Neural-network predictions for possibly hypothetical materials (not calculations):

[ML-DFT (r2SCAN)] glassy Si22.3Y16.8O42.6N18.2 (remark: a learned potential made the glass): predicted electronic band gap taking tail states into account = 3.60 eV
[ML-r²SCAN+D3] glassy germanium-arsenic-tellurium-selenium (23 at.% Ge, 38 at.% As, 35 at.% Te and 4 at.% Se) (remark: a learned potential made the glass): predicted band gap excluding tail states = 1.09 eV
[ML-DFT (r2SCAN)] glassy Al27.2Si8.4Sc2.7O61.7 (remark: a learned potential made the glass): predicted electronic band gap taking tail states into account = 4.32 eV
[ML-DFT (r2SCAN)] glassy Si26.4Al11.9O43.8N17.9 (remark: a learned potential made the glass): predicted electronic band gap taking tail states into account = 3.78 eV
[ML-hybrid DFT (HSE06)] glassy antimony-selenium (27 at.% Sb and 73 at.% Se) (remark: a learned potential made the glass): predicted band gap excluding tail states = 1.38 eV
[ML-hybrid DFT (HSE06)] glassy Si23.7Mg17.6Ti1.7O34.2N22.8 (remark: a learned potential made the glass): predicted electronic band gap taking tail states into account = 3.60 eV
[ML-hybrid DFT (HSE06)] glassy germanium-tellurium-selenium (16 at.% Ge, 69 at.% Te and 15 at.% Se) (remark: a learned potential made the glass): predicted band gap excluding tail states = 1.35 eV
[ML-DFT (r2SCAN)] glassy Sr20.9Si20.5Ti2.2O36.7N19.7 (remark: a learned potential made the glass): predicted electronic band gap taking tail states into account = 2.74 eV
[ML-hybrid DFT (HSE06)] glassy germanium-antimony (81 at.% Ge and 19 at.% Sb) (remark: a learned potential made the glass): predicted band gap excluding tail states = 1.39 eV
[ML-r²SCAN+D3] amorphous Ge28Si10Sb7S55 (remark: a learned potential made the glass): predicted band gap excluding tail states = 1.91 eV
[ML-r²SCAN+D3] glassy germanium-tellurium-sulfur (31 at.% Ge, 15 at.% Te and 54 at.% S) (remark: a learned potential made the glass): predicted band gap excluding tail states = 1.77 eV
[ML-hybrid DFT (HSE06)] glassy Si18.6Hf6.5Y6.5Sr4.3O64.2 (remark: a learned potential made the glass): predicted electronic band gap taking tail states into account = 5.64 eV